| formula | functional | remark | formation energy [eV per atom] |
|---|---|---|---|
| amorphous Si53Y41Sc6 oxide | ML-r2SCAN | a learned potential made the glass | -3.33 |
| La0.38Si0.35Al0.27Ox glass | ML-r2SCAN | a learned potential made the glass | -3.32 |
| amorphous As18S22Se54Te6 | ML-r2SCAN+D3 | a learned potential made the glass | 0.05 |
| strontium silicon titanium oxynitride glass (Sr0.59Si0.38Ti0.03O1.171N0.16) | ML-r2SCAN | a learned potential made the glass | -2.96 |
| S0.46Ga0.2Se0.18Si0.16 glass | ML-r2SCAN+D3 | a learned potential made the glass | -0.58 |
| Te0.47As0.22Si0.14Ge0.09Se0.08 glass | ML-r2SCAN+D3 | a learned potential made the glass | 0.03 |
| silicon aluminum lanthanum oxynitride glass (Si0.44Al0.33La0.23O1.294N0.284) | ML-r2SCAN | a learned potential made the glass | -2.82 |
| amorphous Ge25As8Se67 | ML-r2SCAN+D3 | a learned potential made the glass | -0.14 |
| Te0.37As0.3Ge0.26Si0.07 glass | ML-r2SCAN+D3 | a learned potential made the glass | 0.08 |
| germanium-tellurium-selenium glass (30 at.% Ge, 40 at.% Te and 30 at.% Se) | ML-r2SCAN+D3 | a learned potential made the glass | -0.03 |
| amorphous Ga17Te83 | ML-r2SCAN+D3 | a learned potential made the glass | -0.05 |
| Se0.54S0.24As0.13Ge0.09 glass | ML-r2SCAN+D3 | a learned potential made the glass | -0.04 |
| Si0.57La0.23Mg0.13Al0.07Ox glass | ML-r2SCAN | a learned potential made the glass | -3.14 |
| Si0.52Ta0.26Al0.22Ox glass | ML-r2SCAN | a learned potential made the glass | -2.95 |
| Te0.81Ga0.13Ge0.03Sb0.03 glass | ML-r2SCAN+D3 | a learned potential made the glass | -0.03 |
| Te0.43As0.19Ge0.17Si0.13Se0.08 glass | ML-r2SCAN+D3 | a learned potential made the glass | 0.03 |